compound	functional	remark	Young modulus [GPa]
a-Ge₀.₅₃S₀.₂₂Sb₀.₁₆Se₀.₀₉	ML-r²SCAN+rVV10	a learned potential made the glass	45
amorphous lanthanum barium oxynitride (La₀.₉₅Ba₀.₀₅O₀.₆₉₂N₀.₅₂₂)	ML-r²SCAN+rVV10	a learned potential made the glass	62
amorphous La53Si32H8Cr7 at 1.872 g/cm³	ML-r²SCAN+rVV10	a learned potential made the glass	47
a-Zr₀.₅₇Lu₀.₄₃O₁.₇₈	ML-r²SCAN+rVV10	a learned potential made the glass	131
a-Sn₀.₈₇B₀.₁₃O₁.₉₄	ML-r²SCAN+rVV10	a learned potential made the glass	121
amorphous Fe68P12Ba8Ca12	ML-DFT-r2SCAN	a learned potential made the glass; the modulus is about 15% above a fully relaxed glass's	67
amorphous Mg60Al30Si10 oxide	ML-r²SCAN+rVV10	a learned potential made the glass	124
a-Mg₀.₆₅Y₀.₃₅O₁.₁₈	ML-r²SCAN+rVV10	a learned potential made the glass	117
a-SiBH (atomic ratio Si:B:H = 35:61:4, ρ = 2.212 g/cm³)	ML-r²SCAN+rVV10	a learned potential made the glass	163
Ti₀.₄₄Hf₀.₃₃Ba₀.₂₃ metallic glass	ML-DFT-r2SCAN	a learned potential made the glass; the modulus is about 15% above a fully relaxed glass's	36
amorphous Se48Si42Ti10 oxide	ML-r²SCAN+rVV10	a learned potential made the glass	49
amorphous Ge32As33Se25Te10	ML-r²SCAN+rVV10	a learned potential made the glass	29
a-P₀.₄₈Se₀.₂₇Ge₀.₂₅	ML-r²SCAN+rVV10	a learned potential made the glass	32
a-Se₀.₈₄Ge₀.₁Sb₀.₀₆	ML-r²SCAN+rVV10	a learned potential made the glass	13
a-As₀.₄₆Te₀.₃₃Sb₀.₁₁Ge₀.₁	ML-r²SCAN+rVV10	a learned potential made the glass	25
amorphous P76Zr13La11 oxide	ML-r²SCAN+rVV10	a learned potential made the glass	57
a-Hf₀.₄₈La₀.₂₇Al₀.₂₅O₁.₇₄	ML-r²SCAN+rVV10	a learned potential made the glass	120
amorphous Fe47Ta38Hf15 oxide	ML-r²SCAN+rVV10	a learned potential made the glass	99
a-Ta₀.₃₉Hf₀.₄Ti₀.₂₁O₂.₂	ML-r²SCAN+rVV10	a learned potential made the glass	116
a-B₀.₄₇Al₀.₃₄Ba₀.₁₉O₁.₄₁	ML-r²SCAN+rVV10	a learned potential made the glass	52
a-SiBH (atomic ratio Si:B:H = 24:60:16, ρ = 1.640 g/cm³)	ML-r²SCAN+rVV10	a learned potential made the glass	81
a-Co₀.₇₃H₀.₂₇ (ρ = 2.066 g/cm³)	ML-r²SCAN+rVV10	a learned potential made the glass	158
a-Si₀.₇₃Mg₀.₂₃W₀.₀₄O₁.₈₁	ML-r²SCAN+rVV10	a learned potential made the glass	71
amorphous aluminum zirconium hafnium oxynitride (Al₀.₇₁Zr₀.₂Hf₀.₀₉O₁.₄₇₈N₀.₁₁₁)	ML-r²SCAN+rVV10	a learned potential made the glass	156
amorphous Ti63Ta17Pb11Cu9 oxide	ML-r²SCAN+rVV10	a learned potential made the glass	97
Al₀.₅₁Ta₀.₄₁P₀.₀₈ metallic glass	ML-DFT-r2SCAN	a learned potential made the glass; the modulus is about 15% above a fully relaxed glass's	159
a-Hf₀.₈₇Sc₀.₀₇La₀.₀₆O₁.₉₄	ML-r²SCAN+rVV10	a learned potential made the glass	144
a-Hf₀.₄₄Zr₀.₂₉Al₀.₁₆Si₀.₁₁O₁.₉₂	ML-r²SCAN+rVV10	a learned potential made the glass	136
amorphous Hf74Te15Al11 oxide	ML-r²SCAN+rVV10	a learned potential made the glass	126
amorphous Si60H16N12Ta12 at 1.971 g/cm³	ML-r²SCAN+rVV10	a learned potential made the glass	89
a-Lu₀.₆₅Ga₀.₂₈Si₀.₀₇O₁.₅₃	ML-r²SCAN+rVV10	a learned potential made the glass	112
a-Te₀.₆₆Al₀.₃₄O₁.₈₃	ML-r²SCAN+rVV10	a learned potential made the glass	55